Ga4S3 has an ML-estimated transverse sound velocity of 2.92 km/s.
As for C18Br3F14, its ML-estimated band gap is 3.7 eV.